ML estimates.

crystal, symmetry, case, theory, remark, result
Na(110) on TiO2(101) (anatase structure), -, -, ML-r2SCAN+rVV10 with HSE06 band edges, -, electron injection barrier -0.08 eV
bilayer ScOCl, -, -, ML-r2SCAN+rVV10, this method failed a lab check, interlayer separation energy 0.209 J/m²
BaCu2MgO18Sn2Sr10, #2, "neutral Ba-site vacancy, Ba-rich regime", ML-r²SCAN, -, E_form 7.16 eV
Ir2Li15Mg3N15, #8, -, ML-HSE06, -, predicted energy gap 0.63 eV
MgNb2O4, #6, -, ML-r²SCAN, -, elastic shear modulus 100 GPa
NiAl (110)/Cu3TaSe4 (110), -, -, ML-r2SCAN+rVV10 with HSE06 band edges, this method failed a lab check, electron injection barrier 1.13 eV
amorphous Ti53Al47 oxide, -, -, ML-r2SCAN with HSE06's shift, a learned potential made the glass; this method failed a lab check, predicted Tauc gap 4.16 eV
RuTa on amorphous HfSiO4 with 2 O/nm² between them, -, -, ML-r²SCAN, a learned potential made the glass, W_sep (unrelaxed) 1.94 J/m²
BaCu2Sn, #166, -, ML-r²SCAN, -, formation energy -0.27 eV/atom
O8SiZr3, #2, (-112) slab, ML-r2SCAN+rVV10, -, specific surface energy 1.35 J/m²
amorphous Si70La30 oxynitride with 6% N, -, -, an ML model of a learned potential, -, ρ 3.63 g/cm³
Ga2MnSe3Te, #1, -, ML-GW (G₀W₀@r2SCAN), -, predicted energy gap 2.66 eV
Rb3BSe3, P21/m, -, ML-r²SCAN, -, clamped-ion permittivity ε_∞ computed with the r2SCAN functional 3.42
a-Ru0.6Be0.4O1.6/WS2 monolayer stack, -, -, ML-r2SCAN with hybrid band edges, a learned potential made the glass; this method failed a lab check, conduction band lineup (Ru0.6Be0.4O1.6 measured from WS2) 0.20 eV
Am2Bi5O12, #12, (100) slab, ML-r²SCAN, -, specific surface energy 0.40 J/m²
BaCa5SnZn4, #82, -, ML-r²SCAN, -, formation energy -0.31 eV/atom
Al5Cu7Dy, #44, (100) slab, ML-r²SCAN, -, electron work function 4.37 eV
Li8P2Se, #71, -, ML-r²SCAN, without LO-TO splitting, highest optical phonon frequency at Γ 488 cm^-1
Ba3V2S8, C2/c, -, ML-r²SCAN, -, predicted energy gap 1.46 eV
Se0.79Hf0.14Sb0.07 glass, -, -, ML-r2SCAN+rVV10, a learned potential made the glass, Young's modulus 21.1 GPa
As6BaBe6Ra2, #100, (100) slab, ML-RPBE, -, energy of carbon adsorption with the revised Perdew–Burke–Ernzerhof (RPBE) functional 3.78 eV
NaRaZrF7, Pnma, -, ML-r²SCAN, -, CBM effective mass 19.0 m_e
CuHfKSe3, #11, -, ML-r²SCAN, -, m_h 0.85 m_e
Be2O10P2SiSr, #150, -, ML-r²SCAN, -, m_h 3.9 m_e
Ag2S2SnTe, #44, substitutional Pt impurity at the Sn site, ML-r2SCAN+rVV10 with HSE06 band edges, further charges may be stable, (-1/0) level relative to the valence band maximum 0.63 eV
DyYGaAlO6, P-1, -, ML-r²SCAN, -, CBM effective mass 0.54 m_e
silicon tantalum aluminum oxynitride glass (Si0.74Ta0.19Al0.07O1.162N0.599), -, -, ML-HSE06, a learned potential made the glass, predicted band gap including tail states 3.42 eV
K2O, Fm-3m, "K vacancy, in the growth that favours it most", ML-r2SCAN+rVV10 with HSE06 band edges, further charges may be stable, formation energy with the Fermi level at midgap 0.14 eV
AuGeSe, #116, -, ML-r²SCAN, -, ω_p 3.63 eV
Ga2Te5 (100)/Sc2O2S (0001) interface, -, -, ML-r2SCAN+rVV10 with HSE06 band edges, -, valence band lineup (Ga2Te5 measured from Sc2O2S) -0.17 eV
B3HfMn, #63, "interstitial Mn (Mn(i)) diffusion, path: the easiest", ML-r2SCAN on a learned potential's paths, -, migration energy barrier 1.21 eV
AsTeY2, #194, -, ML-r²SCAN, -, mean linear CTE at 300 K 11.0 ppm/K